# Surrogate-model predictions for possibly hypothetical materials (not simulated directly)

Fm-3m TbTe(100) on Pnma SnS(100) by ML-r2SCAN+rVV10 with HSE06 band edges (remark: this method failed a lab check; 4f levels left out) -> φ_Bn 0.00 eV
Rh2CoK3Se6 (space group #12), C substituting for Rh (C(Rh)) by ML-HSE06 (remark: further charges may be stable) -> ε(−1/0) − E_v 1.05 eV